Surrogate-model predictions

{"formula": "PdS(110) [P4_2/m] covered by PtSn2(110) [Fm-3m]", "xc": "ML-predicted r2SCAN+rVV10", "remark": "this method failed a lab check: work of separation", "interface separation energy [J m⁻²]": 1.37}